Machine-learning estimates, not calculations

[ML-estimated hybrid DFT (HSE06)] 2H-WS2 [P63/mmc], Ge on W's site next to Mg on W's site: binding energy (positive if they attract) (between neutral defects) = 0.53 eV
[ML-hybrid DFT (HSE06)] 4H-silicon carbide, complex formed by a germanium substitutional on silicon and a tungsten substitutional on silicon: binding energy (positive if they attract) (Fermi level at mid-gap) = -0.01 eV
[estimated hybrid DFT (HSE06)] diamond cubic Si [Fd-3m], Cl on Si's site next to interstitial Mn: binding energy (positive if they attract) (Cl_Si(+1) + Mn_i(+1) → Cl_Si–Mn_i(+2)) = 1.11 eV
[ML-predicted hybrid DFT (HSE06)] monoclinic HfO2 [P21/c], Mg on Hf's site next to P on O's site: binding energy (positive if they attract) (between neutral defects) = 4.32 eV
[ML-hybrid DFT (HSE06)] GaN (gallium nitride), complex formed by a lanthanum substitutional on gallium and a tellurium substitutional on nitrogen: binding energy (positive if they attract) (Fermi level at the valence band's top) = 0.41 eV
[estimated hybrid DFT (HSE06)] cubic indium oxide, complex formed by a vacant indium site and a chromium interstitial: binding energy (positive if they attract) (between neutral defects) = 5.09 eV
[ML-predicted hybrid DFT (HSE06)] MgO (magnesium oxide), complex formed by a carbon substitutional on magnesium and a copper interstitial: binding energy (positive if they attract) (C_Mg(+2) + Cu_i(+2) → C_Mg–Cu_i(+4)) = -0.18 eV
[surrogate hybrid DFT (HSE06)] ZnO (zinc oxide), complex formed by a carbon substitutional on zinc and an indium substitutional on zinc: binding energy (positive if they attract) (between neutral defects) = 0.49 eV
[ML-hybrid DFT (HSE06)] rutile (titanium dioxide), complex formed by a boron substitutional on titanium and a scandium substitutional on titanium: binding energy (positive if they attract) (B_Ti(+1) + Sc_Ti(0) → B_Ti–Sc_Ti(+1)) = 0.85 eV
[surrogate hybrid DFT (HSE06)] m-zirconia, complex formed by a barium substitutional on zirconium and a nitrogen substitutional on oxygen: binding energy (positive if they attract) (Ba_Zr(0) + N_O(+3) → Ba_Zr–N_O(+3)) = 2.92 eV
[ML-predicted hybrid DFT (HSE06)] AlN (aluminum nitride), complex formed by a manganese substitutional on aluminum and an iron interstitial: binding energy (positive if they attract) (Mn_Al(0) + Fe_i(+1) → Mn_Al–Fe_i(+1)) = 0.97 eV
[ML-predicted hybrid DFT (HSE06)] zinc-blende GaAs [F-43m], Se on As's site next to interstitial Cr: binding energy (positive if they attract) (Fermi level at the conduction band's bottom) = 0.22 eV
[estimated hybrid DFT (HSE06)] C [Fd-3m], Sc on C's site next to interstitial C: binding energy (positive if they attract) (Sc_C(+1) + C_i(+1) + h⁺ → Sc_C–C_i(+3)) = 5.35 eV
[ML-hybrid DFT (HSE06)] Ge (germanium), complex formed by a sulfur substitutional and a nickel interstitial: binding energy (positive if they attract) (Fermi level at mid-gap) = 0.38 eV
[ML-predicted hybrid DFT (HSE06)] 2H-tungsten diselenide, complex formed by a hafnium substitutional on tungsten and a tellurium substitutional on selenium: binding energy (positive if they attract) (Hf_W(-1) + Te_Se(0) → Hf_W–Te_Se(-1)) = 0.07 eV
[ML-predicted hybrid DFT (HSE06)] α-alumina, complex formed by a carbon substitutional on oxygen and a scandium substitutional on aluminum: binding energy (positive if they attract) (C_O(+1) + Sc_Al(0) → C_O–Sc_Al(+1)) = 0.42 eV
[estimated hybrid DFT (HSE06)] BN [F-43m], Ca on B's site next to Ga on N's site: binding energy (positive if they attract) (Fermi level at the conduction band's bottom) = -0.95 eV
[ML-predicted hybrid DFT (HSE06)] ordered Hf0.5Zr0.5O2 [Pc, monoclinic], complex formed by a calcium substitutional on hafnium and an indium substitutional on hafnium, ordered alloy: binding energy (positive if they attract) (between neutral defects) = 0.68 eV
[surrogate hybrid DFT (HSE06)] GaP (gallium phosphide), complex formed by a silver substitutional on gallium and a silicon substitutional on gallium: binding energy (positive if they attract) (Ag_Ga(-1) + Si_Ga(+1) → Ag_Ga–Si_Ga(0)) = 0.5 eV
[estimated hybrid DFT (HSE06)] rutile tin dioxide [P42/mnm, tetragonal], complex formed by a sulfur substitutional on oxygen and an antimony substitutional on tin: binding energy (positive if they attract) (between neutral defects) = 0.01 eV